## tetragonal W2AlB2 in P42/nmc, tetragonal
ML-DFT (r2SCAN) results
mean atomic volume: 10.9 A^3/atom

## monoclinic GeTi4O8 in C2/m, monoclinic
ML-r2SCAN+U shifted to the HSE06 gap results
E_onset (direct absorption, α = 10/μm): 1.66 eV